## HfMn9Pt16W4 (Imm2, orthorhombic)
ML-DFT-r2SCAN results
formation enthalpy: -0.6 eV/atom

## NaHgF3 (P213)
ML-DFT-r2SCAN results
estimated band gap Eg: 2.1 eV

## DyPdGe (Pnma, orthorhombic)
ML-DFT-r2SCAN results
electrical resistivity at 300 K: 45 micro-ohm cm

## stack of two ThTe3 monolayers
ML-r2SCAN+rVV10 results
remark: this method failed a lab check
work of adhesion (Wad): 0.29 J/m²

## amorphous (WO3)0.719(La2O3)0.124(SnO2)0.157
ML-DFT-r2SCAN results
remark: a learned potential made the glass
static relative permittivity: 12

## amorphous SiO2/HfO2 with an oxide layer of 75% P and 25% Nb
ML-DFT-r2SCAN results
remark: a learned potential made the glass; this method failed a lab check; the HfO2 is largely crystalline
threshold-voltage change (ΔVTH): -0.47 V

## Ca2Mg16Zn (R3m, rhombohedral), neutral Zn-site vacancy, μ_Zn at the Zn-rich limit
ML-DFT-r2SCAN results
formation energy: 0.8 eV

## Sc7Al4Si4CSe5 (P-3m1), (10-10) surface
ML-DFT-r2SCAN results
work function: 3.7 eV